## monoclinic Hf₃O₃N₂ (Cm), N-site C, in the growth that favours it most
ML-r²SCAN with HSE06 band edges results
remark: further charges may be stable
formation energy ΔEf with the Fermi level at the center of the bandgap: 2.3 eV

## monoclinic InS (P2), S-site Br, in the growth that favours it most
ML-r²SCAN+rVV10 with HSE06 band edges results
remark: further charges may be stable
formation energy ΔEf with the Fermi level at the center of the bandgap: 0.2 eV

## tetragonal InZn₂CuS₄ (I4̄2m), In-site Ce, in the growth that favours it most
ML-r²SCAN with HSE06 band edges results
remark: further charges may be stable
formation energy ΔEf with the Fermi level at the center of the bandgap: 1.6 eV

## monoclinic GaMgSiAs₃ (Cc), H interstitial
an ML model of the study of a defect (r²SCAN+rVV10, against HSE06's band edges) results
remark: further charges may be stable
E_f(defect) at EF = (EV + EC)/2 for the most favorable chemical potentials: 1.6 eV